rhombohedral Mn$_{4}$SiGe$_{3}$Ru$_{8}$ in R$\bar{3}$m | ML-DFT (PBEsol) | electron-phonon resistivity at 300 K 28.7 micro-ohm cm
monoclinic ScZr$_{4}$Rh in C2/m | ML-r2SCAN meta-GGA | electron-phonon resistivity at 300 K 50 micro-ohm cm
tetragonal Y$_{4}$Ga$_{2}$C in I4/mmm | ML-r2SCAN meta-GGA | electron-phonon resistivity at 300 K 115 micro-ohm cm
RuB3 in Pnma | ML-r2SCAN meta-GGA | electron-phonon resistivity at 300 K 50 micro-ohm cm
tetragonal SrYSi$_{3}$ in I4mm | ML-r2SCAN meta-GGA | electron-phonon resistivity at 300 K 36.3 micro-ohm cm
rhombohedral Sc$_{2}$PtAl$_{3}$ in R$\bar{3}$m | ML-r2SCAN meta-GGA | electron-phonon resistivity at 300 K 21.3 micro-ohm cm
hexagonal YIr$_{2}$ in P6$_{3}$/mmc | ML-PBEsol + SOC | electron-phonon resistivity at 300 K 98 micro-ohm cm
trigonal Y$_{2}$GaGe$_{3}$ in P$\bar{3}$m1 | ML-DFT (PBEsol) | electron-phonon resistivity at 300 K 46.3 micro-ohm cm